# Learned estimates of DFT results for materials that may not exist (not calculations)

BaZnSi3O8 (space group P-1), (100) surface by ML-r2SCAN -> ionization energy 6.58 eV
(1 0 0)-oriented orthorhombic Be₂Se₃Zn surface (space group Cmc2₁, no. 36) by ML-r2SCAN+rVV10 -> ionization energy 6.40 eV